These calculated values have been blurred a little, so none is exact

| Formula | Symmetry | System | Theory | Remark | Result |
|---|---|---|---|---|---|
| InGaZnO4 | P2/m | Sn_Ga-H_i complex, an ordered alloy | approximate HSE06 | - | binding energy with pair and constituents neutral -0.5 eV |
| 4H-SiC | - | B-on-Si substitution and Ge substituting for Si side by side | approximate HSE06 | - | pair binding energy for a Fermi level at the conduction band's bottom 0.11 eV |
| monoclinic HfO2 | P21/c | S on O's site next to interstitial O | approximate HSE06 | S_O–O_i(0) has rearranged away from the named sites | binding energy associated with S_O(0) + O_i(0) → S_O–O_i(0) 2.32 eV |
| α-Al2O3 | R-3c | Si-on-Al substitution directly beside the Si_Al substitutional defect | approximate HSE06 | - | binding energy (Fermi level at the valence band's top) -0.29 eV |
| alpha-GaN | - | V_Ga-V_N complex | approximate HSE06 | - | binding energy with the Fermi level at the valence band's top 1.73 eV |
| α-quartz SiO2 | - | complex of an Al_Si substitution and a V_O vacancy | approximate HSE06 | - | neutral binding energy 2.28 eV |
| Hf0.5Zr0.5O2 in hafnia's polar orthorhombic form, with Hf and Zr in alternate (001) planes | - | Al_Hf substitution paired with a La_Hf substitution | approximate HSE06 | the host may rearrange around Al_Hf–La_Hf(+2); the host may rearrange around Al_Hf(+1); the host may rearrange around La_Hf(+1) | binding energy for Al_Hf(+1) + La_Hf(+1) → Al_Hf–La_Hf(+2) 1.3 eV |
| beta-Ga2O3 | C2/m | Cl_O-Hf_Ga complex | approximate HSE06 | - | binding energy when E_F lies at the host's own trapped hole's level -0.71 eV |
| wurtzite AlN | P63mc | Sc on Al's site next to interstitial H | approximate HSE06 | - | pair binding energy at total charge +1 0.39 eV |
| monoclinic ZrO2 | - | 1NN complex of an extra O atom between lattice sites with O at an interstitial site | approximate HSE06 | - | pair binding energy at total charge +2 0.39 eV |
| Si-I | - | P on Si's site next to Sb on Si's site | approximate HSE06 | - | binding energy for P_Si(+1) + Sb_Si(+1) → P_Si–Sb_Si(+2) -0.88 eV |